Estimates, from a fitted model

Columns: ML-estimated energy gap [electronvolts]; ML-estimated high-frequency dielectric constant; ML-estimated coefficient of thermal conductivity [W/(m K)]
NaPBe | 2.1 6.6 15
LaSmSb2O8 | 3.9 3.91 3.3
Bi1.9Sb0.1O3 | 2.9 6.0 1.0
RbZn2B3S7 | 3.5 4.25 2.0
Cd3Bi6IO10 | 2.5 5.6 0.9
SmSbSe2O | 0.9 15.5 1.5
K2FeGe3O8 (P21) | 3.1 2.76 2.0
BaSm2Sc2S6.72Se0.28 (P42/mnm, No. 136) | 1.8 6.7 1.2